Surrogate-model predictions

Compound & Theory & Work of separation [J/m²] \\
\hline
LaCuOS(001) grown on SrN$_2$O$_6$(100) & ML-r2SCAN+rVV10 & 0.48 \\
Fm-3m Ag(100) on P4/mbm Hf3Si2(100) & ML-r2SCAN+rVV10 & 2.59 \\